GaN (0001) contacted by YCu₅ by ML-r2SCAN with HSE06 band edges (remark: this method failed a lab check) -> electron injection barrier 1.20 eV
3C-SiC (001) contacted by Lu₃Si₅ by ML-r2SCAN with HSE06 band edges (remark: this method failed a lab check) -> electron injection barrier 0.17 eV
Nb6C5 on InAs(001) by ML-r2SCAN with HSE06 band edges (remark: this method failed a lab check) -> electron injection barrier -0.49 eV
Si (001) contacted by LaRh₂ by ML-r2SCAN with HSE06 band edges (remark: this method failed a lab check) -> electron injection barrier 0.50 eV
β-Ga₂O₃ (100) contacted by Ti₃Rh₅ by ML-r2SCAN with HSE06 band edges (remark: this method failed a lab check) -> electron injection barrier 0.39 eV
BAs (110) contacted by Nb₄N₅ by ML-r2SCAN with HSE06 band edges (remark: this method failed a lab check) -> electron injection barrier 1.52 eV
AlGaN₂ (101̄0) contacted by HfZn₂ by ML-r2SCAN with HSE06 band edges (remark: this method failed a lab check) -> electron injection barrier 1.36 eV
Si (001) contacted by LaPt₅ by ML-r2SCAN with HSE06 band edges (remark: this method failed a lab check) -> electron injection barrier 0.62 eV
3C-SiC (001) contacted by NbZn₃ by ML-r2SCAN with HSE06 band edges (remark: this method failed a lab check) -> electron injection barrier 0.47 eV
Ga₂AsP (001) contacted by YRh by ML-r2SCAN with HSE06 band edges (remark: this method failed a lab check) -> electron injection barrier 0.77 eV
AlGaN₂ (0001̄) contacted by AgZn by ML-r2SCAN with HSE06 band edges (remark: this method failed a lab check) -> electron injection barrier 2.75 eV
ZrCo2 on GaN(10-10) by ML-r2SCAN with HSE06 band edges (remark: this method failed a lab check) -> electron injection barrier 0.92 eV
GaSb (110) contacted by HfPd₃ by ML-r2SCAN with HSE06 band edges (remark: this method failed a lab check) -> electron injection barrier 0.36 eV
GaSb (001) contacted by Pt₅Ga₃ by ML-r2SCAN with HSE06 band edges (remark: this method failed a lab check) -> electron injection barrier 0.41 eV
Y2C on 3C-SiC(110) by ML-r2SCAN with HSE06 band edges (remark: this method failed a lab check) -> electron injection barrier 0.71 eV
Er2Pt on 4H-SiC(000-1) by ML-r2SCAN with HSE06 band edges (remark: this method failed a lab check; 4f levels left out) -> electron injection barrier 1.73 eV